ML estimates for known or invented materials (not calculations)

ordered Na2Se0.5S0.5 (#123); ML-r²SCAN+rVV10 shifted to the HSE06 gap; n(589 nm) 1.95
GeTiTeO6 (#163); ML-r²SCAN shifted to the HSE06 gap; n(589 nm) 2.56
Ca4GeTeI2 (#187); ML-r²SCAN+rVV10 shifted to the HSE06 gap; n(589 nm) 3.13
SrCaV4O12 (#5); ML-r²SCAN+U shifted to the HSE06 gap; n(589 nm) 2.00
ordered Mg0.2Zn0.8O (#82); ML-r²SCAN shifted to the HSE06 gap; n(589 nm) 1.95
PbCH5SeBr3 (Pm); ML-r²SCAN shifted to the HSE06 gap; n(589 nm) 2.32
CaBaF4 (I4/mcm); ML-r²SCAN shifted to the HSE06 gap; n(589 nm) 1.49
MgSiNi2Sn3Ge2O15 (#115); ML-r²SCAN shifted to the HSE06 gap; n(589 nm) 1.93